# Learned estimates of DFT results for known or invented materials (not first-principles results)

Crystal, Space group, Functional, sub-bandgap reflectance
orthorhombic ScO(OH), Pmn21, ML-DFT-r2SCAN, 0.10